Output of a DFT surrogate for known or invented materials (not simulated directly).

crystal & method & remark & W$_{sep}$ [J/m2] \\
\hline
film of NiAl(110) (Pm$\bar{3}$m) on SiSe$_{2}$(010) (Ibam) & ML-r²SCAN+rVV10 & this method failed a lab check & 0.3 \\